Li2O [Fm-3m] (at 300 K) was studied in ML-DFT (r2SCAN), where its lattice thermal conductivity κ_pure of isotopically pure material equals 24.1 W/mK.